Estimates, from a fitted model

# ML-estimated band-gap energy [eV]; ML-estimated modulus of compression [GPa]
K1 Mg1 S3 Sm1 3.48 38.8
Gd1 In3 O6 3.29 163
Si1 Te3 V1 0.39 36.5
GeRuS 1.04 149
Nb0.01Ni0.99O 3.78 189
Mn0.2Cd0.8Bi2Te4 0.31 36.3
H4 K2 Mn1 3.20 20.9
Cl1 Hg3 P1 S4 [P63mc] 2.66 33.1
Cu2HgSn0.02Ge0.98S4 1.37 75
In0.62Ga0.2As0.8P0.38 0.92 57
GaV3.4Ta0.6Se8 0.23 80
Si0.95P0.05 [Fd-3m] 1.08 90
Ge0.45Sn0.55O2 3.96 223
H1 In1 O3 Sn1 2.78 44.7
K1 O8 Sb1 W2 3.57 46.7
Ag6 As1 I1 O5 1.66 64